{"compound": "Sr₂CrTaO₆", "space_group": "#19", "method": "ML-r2SCAN+U", "mean sound speed [km/s]": 4.26}
{"compound": "CaCuV2O7", "space_group": "P2/c", "method": "ML-r2SCAN+U", "mean sound speed [km/s]": 3.34}